Machine-learning estimates, not calculations

ML-HSE predicts that yttrium incorporated on the titanium sublattice neighboring germanium incorporated on the titanium sublattice in anatase TiO$_{2}$ (remark: shallow levels aren't counted) has a charge-state transition level (1+/0) referenced to the VBM of 0.95 eV.
surrogate HSE gives Sc on Ce's site next to interstitial Na in ceria (CeO2) [Fm-3m] an E$_{bind}$ ($\mathrm{Sc_{Ce}}^{0}$ + $\mathrm{Na_{i}}^{1+}$ → ($\mathrm{Sc_{Ce}}$-$\mathrm{Na_{i}}$)$^{1+}$, positive if bound) of 0.59 eV.
estimated HSE gives silicon incorporated on the oxygen sublattice neighboring cadmium incorporated on the indium sublattice in InGaZnO$_{4}$ [P2/m, #10] (alloy in an ordered configuration) an E$_{bind}$ ($\mathrm{Cd_{In}}^{1-}$ + $\mathrm{Si_{O}}^{1+}$ → ($\mathrm{Cd_{In}}$-$\mathrm{Si_{O}}$)$^{0}$, positive if bound) of 0.98 eV.
surrogate HSE gives fluorine in an interstitial position neighboring magnesium incorporated on the germanium sublattice in alpha-quartz GeO$_{2}$ an E$_{bind}$ ($\mathrm{Mg_{Ge}}^{1-}$ + $\mathrm{F_{i}}^{1-}$ → ($\mathrm{Mg_{Ge}}$-$\mathrm{F_{i}}$)$^{2-}$, positive if bound) of 0.28 eV.